Machine-learning estimates, not calculations

monoclinic hafnium(IV) oxide, W–Na defect pair (W_Hf–Na_i) by ML-HSE06 (remark: shallow levels aren't counted) => Ec − ε(3+/2+) 3.07 eV
diamond cubic elemental silicon, pair made of a substitutional Nb dopant and a vanadium interstitial by surrogate HSE06 (remark: shallow levels aren't counted) => Ec − ε(+/0) 0.36 eV
2H-tungsten(IV) sulfide, In–Re defect pair (In_W–Re_W) by ML-HSE06 (remark: shallow levels aren't counted) => Ec − ε(0/-) 1.46 eV
2H-moly disulfide, Ge–Ta defect pair (Ge_Mo–Ta_Mo) by ML-estimated HSE06 (remark: shallow levels aren't counted) => Ec − ε(2-/3-) 0.21 eV
4H-carborundum, Be–Mg defect pair (Be_C–Mg_Si) by surrogate HSE06 (remark: shallow levels aren't counted) => Ec − ε(2+/+) 2.99 eV
wurtzite gallium mononitride (space group P63mc), F–Be defect pair (F_N–Be_i) by ML-estimated HSE06 (remark: shallow levels aren't counted) => Ec − ε(4+/2+) 1.77 eV
CaF2 (space group Fm-3m), C on Ca's site next to Se on F's site by surrogate HSE06 (remark: shallow levels aren't counted) => Ec − ε(-/3-) 2.22 eV
wurtzite aluminium nitride (space group P63mc), Mn–N defect pair (Mn_Al–N_i) by ML-HSE06 (remark: shallow levels aren't counted) => Ec − ε(2+/+) 5.03 eV
monoclinic gallium sesquioxide, C–O defect pair (C_O–O_i) by estimated HSE06 (remark: shallow levels aren't counted) => Ec − ε(2+/0) 1.14 eV
magnesium monoxide (space group Fm-3m), Cd–F defect pair (Cd_Mg–F_O) by ML-estimated HSE06 (remark: shallow levels aren't counted) => Ec − ε(+/0) 0.92 eV
cubic Y2O3 (space group Ia-3), interstitial H next to interstitial Mn by surrogate HSE06 (remark: shallow levels aren't counted) => Ec − ε(-/2-) 0.26 eV
hexagonal boron nitride, Mn–vacancy defect pair (Mn_B–v_N) by estimated HSE06 (remark: shallow levels aren't counted) => Ec − ε(+/0) 4.07 eV
C (space group Fd-3m), Si on C's site next to Sn on C's site by ML-predicted HSE06 (remark: shallow levels aren't counted) => Ec − ε(2+/+) 5.1 eV
monoclinic zirconium(IV) oxide, Ta–Be defect pair (Ta_Zr–Be_i) by surrogate HSE06 (remark: shallow levels aren't counted) => Ec − ε(0/-) 0.29 eV